ML estimates for known or invented materials (not first-principles results).

Task: estimate the ML-r²SCAN with HSE06's shift result for amorphous As32In38Se19Si11 (remark: a learned potential made the glass; this method failed a lab check).
Answer: predicted band gap energy by the Tauc method 0.75 eV

Q: What does ML-r²SCAN with HSE06 band edges give for antisite Sn on the Sb sublattice in FeSnSbO6 [P42nm] (under the most favorable growth conditions for the defect) (remark: further charges may be stable)?
A: The defect formation energy with EF halfway between the VBM and CBM is 0.91 eV.

Q: What does ML-HSE06 with spin–orbit coupling give for Al0.9375Ga0.0625As0.1875Sb0.8125/GaSb on a (001) InAs substrate (remark: this method failed a lab check)?
A: The VBO (Al0.9375Ga0.0625As0.1875Sb0.8125 − GaSb) is -0.53 eV.

Task: estimate the ML-r²SCAN+rVV10 result for the (11-22) surface of Y3BiMgSe3 [P-6m2].
Answer: work function 3.30 eV

Q: What does ML-PBEsol with spin–orbit coupling give for Er2CTe [P63/mmc]?
A: The resistivity ρ at 300 K is 56 uOhm cm.

Task: estimate the ML-r²SCAN+rVV10 result for the (100) surface of Tl3Ge2Sb5Te6S2 [P-1].
Answer: E_vac − E_VBM 4.67 eV

Q: What does ML-r²SCAN+rVV10 give for Ta3MnTe22Rh8 [P4332]?
A: The G is 22.3 GPa.

Task: estimate the ML-r2SCAN meta-GGA result for ScIr2Ga [P4/mmm] (remark: without LO-TO splitting).
Answer: top zone-centre optical mode 265 cm⁻¹

Q: What does ML-r2SCAN meta-GGA give for amorphous Na15S27Si12Te46 (remark: a learned potential made the glass)?
A: The static dielectric constant is 18.1.

Task: estimate the ML-r2SCAN meta-GGA result for the (0 0 1) facet of Mo5GeP2 [I4/mcm].
Answer: surface formation energy 1.82 J/m²

Task: estimate the ML model of the study of a defect (r²SCAN+rVV10, against HSE06's band edges) result for the H interstitial in Se6S [C2] (remark: further charges may be stable).
Answer: defect formation energy at mid-gap under the most favorable growth conditions 1.48 eV

Task: estimate the ML-r2SCAN meta-GGA result for a dilute Cu impurity in iridium [Fm-3m].
Answer: enthalpy of dissolution of the solute from its elemental form 0.48 eV

Task: estimate the ML-r2SCAN meta-GGA result for the (0001) facet of CuSnBiPt6 [P3m1].
Answer: ΔE_NH3* (r2SCAN) -0.76 eV

Q: What does ML-r2SCAN meta-GGA give for Sc3In on a BeTe(001) substrate?
A: The interfacial energy σ is -0.56 J/m².

Task: estimate the ML-r2SCAN meta-GGA result for the (10-17) facet of Pr2MgNiO6 [R-3] (remark: 4f levels left out).
Answer: E_vac − E_VBM 5.95 eV

Task: estimate the ML-HSE06 on a learned potential's paths result for O vacancy migration in zinc orthotitanate [Imma] (ion charge: -2, path: the easiest).
Answer: diffusion barrier 0.77 eV